Surrogate-model predictions

| Compound | Space group | Case | Theory | Result |
|---|---|---|---|---|
| AsGa | - | C_Ga–In_Ga center | surrogate HSE06 | binding energy (positive if they attract) (C_Ga(+1) + In_Ga(0) → C_Ga–In_Ga(+1)) 0.15 eV |
| wurtzite ZnO | P63mc | interstitial Co next to interstitial Zn | ML-estimated HSE06 | binding energy (positive if they attract) (Co_i(+1) + Zn_i(+2) → Co_i–Zn_i(+3)) -0.82 eV |
| zinc-blende SiGe | F-43m | C on Si's site next to interstitial Cu, an ordered alloy | ML-HSE06 | binding energy (positive if they attract) (C_Si(0) + Cu_i(-1) → C_Si–Cu_i(-1)) 0.51 eV |
| zinc-blende InP | F-43m | F on P's site next to a vacancy of In | ML-predicted HSE06 | binding energy (positive if they attract) (Fermi level at mid-gap) 2.6 eV |
| m-HfO2 | - | As_O–Na_i center | estimated HSE06 | binding energy (positive if they attract) (Fermi level at the conduction band's bottom) 0.42 eV |
| θ-Al2O3 | - | Ga_Al–Ge_Al center | ML-predicted HSE06 | binding energy (positive if they attract) (Fermi level at mid-gap) -0.01 eV |
| Si | - | Bi_Si–Fe_i center | ML-HSE06 | binding energy (positive if they attract) (between neutral defects) 0.09 eV |
| alpha-quartz GeO2 | - | Cd_Ge–S_O center | ML-estimated HSE06 | binding energy (positive if they attract) (Fermi level at the conduction band's bottom) 0.66 eV |